Rough figures, taken from calculations and perturbed at random.

Our approximate r²SCAN+rVV10 with HSE06 band edges estimate of the band offset CBM(ScAlN<sub>2</sub>) − CBM(MgGeN<sub>2</sub>) for orthorhombic MgGeN<sub>2</sub>(100) with an orthorhombic ScAlN<sub>2</sub>(010) [wurtzite (10-10)] overlayer is -0.3 eV.
For the E<sub>form</sub>(vacancy) for vacancy-assisted diffusion of substitutional Zr on Ag sites in fcc Ag (Fm-3m), the approximate r²SCAN value is about 1.05 eV.
The approximate HSE06 value of the association energy ((Si<sub>Hf</sub>–N<sub>i</sub>)<sup>2+</sup> formed from Si<sub>Hf</sub><sup>0</sup> + N<sub>i</sub><sup>2+</sup>, isolated defects minus complex) for Si replacing Hf adjacent to the N interstitial (Si<sub>Hf</sub>–N<sub>i</sub>) in baddeleyite-type HfO<sub>2</sub> (remark: N_i can rearrange into a lower defect) is 2.08 eV.
Approximate HSE06 | Mg replacing Ga adjacent to Sn replacing Ga (Mg<sub>Ga</sub>–Sn<sub>Ga</sub>) in zinc-blende GaAs (F-43m) | association energy (neutral pair from neutral constituents, isolated defects minus complex) | about 2.42 eV
The approximate r²SCAN (Ansatz, on a learned potential's structure, coarse mesh) prediction for the per-defect segregation energy of a Σ13(320) grain boundary in Ir with Cl for its roomy atom is about -3.32 eV.
The approximate HSE06 data give the association energy (neutral pair from neutral constituents, isolated defects minus complex) for an O vacancy defect adjacent to the H interstitial (Vac<sub>O</sub>–H<sub>i</sub>) in rutile GeO<sub>2</sub> (remark: the atom fills the vacancy) as 1.09 eV.
The band offset VBM(MoS<sub>2</sub>) − VBM(SrBi<sub>2</sub>Ta<sub>2</sub>O<sub>9</sub>) for orthorhombic SrBi<sub>2</sub>Ta<sub>2</sub>O<sub>9</sub>(110) with a rhombohedral MoS<sub>2</sub>(0001) overlayer, according to approximate r²SCAN+rVV10 with HSE06 band edges, is about 1.39 eV.
If approximate r²SCAN is used for F dissolved in Ru at 650 K, the resulting grain-boundary segregation free energy ΔG<sub>seg</sub> is about -1.84 eV.
In approximate HSE06 with spin–orbit coupling, the band offset VBM(Al<sub>0.125</sub>Ga<sub>0.875</sub>As<sub>0.5</sub>P<sub>0.5</sub>) − VBM(Al<sub>0.3125</sub>Ga<sub>0.6875</sub>As) associated with the junction between Al<sub>0.125</sub>Ga<sub>0.875</sub>As<sub>0.5</sub>P<sub>0.5</sub> and Al<sub>0.3125</sub>Ga<sub>0.6875</sub>As, coherently strained to (001)-oriented GaAs is about -0.07 eV.
Within approximate r²SCAN (VASP, relaxed), the segregation energy with respect to a bulk site for B_i in the film of the a-Ti<sub>0.50</sub>Si<sub>0.50</sub>/Si contact stack (site 1, coordination shell of 1 Ti, sample #22) comes to about 0.3 eV.
The approximate r²SCAN functional places the Q (diffusion) for vacancy-assisted diffusion of substitutional Pt on Ag sites in fcc Ag (Fm-3m) at about 1.93 eV.
Next is Fm-3m MgSe(100) on I-42d ZnSnSb2(100), where approximate r²SCAN+rVV10 with HSE06 band edges puts the band offset VBM(MgSe) − VBM(ZnSnSb<sub>2</sub>) at -1.44 eV.
Modelling N on O's site next to interstitial F in bixbyite In2O3 (Ia-3) (remark: N_O–F_i(+3) can rearrange into a lower defect; N_O–F_i(+3) is lower with its parts further apart; N_O–F_i(+1) can rearrange into a lower defect; the host may rearrange around N_O–F_i(+1); N_O–F_i can rearrange into a lower defect) with approximate HSE06, one finds that the (1+/3+) charge transition level above the VBM is 1.2 eV.
With the approximate HSE06 functional, the association energy (neutral pair from neutral constituents, isolated defects minus complex) for As on Si's site next to interstitial O in α-quartz SiO2 (P3221) works out to 2.6 eV.
We consider Mg on Zr's site next to Mg on Zr's site in monoclinic ZrO2 (P21/c) (remark: the host may rearrange around Mg_Zr–Mg_Zr(-1)), for which the approximate PBE0 (2−/1−) charge transition level above the VBM is 2.00 eV.
The predicted (1−/0) charge transition level above the VBM for Sr replacing La adjacent to Y replacing La (Sr<sub>La</sub>–Y<sub>La</sub>) in hexagonal La<sub>2</sub>O<sub>3</sub> (P-3m1), using approximate HSE06, is 0.58 eV.
Estimated (4−/2−) charge transition level above the VBM for a native O interstitial adjacent to a native O interstitial (O<sub>i</sub>–O<sub>i</sub>) in ferroelectric orthorhombic HfO<sub>2</sub> (remark: O_i–O_i(-4) may not be converged) (approximate r²SCAN): 0.83 eV.
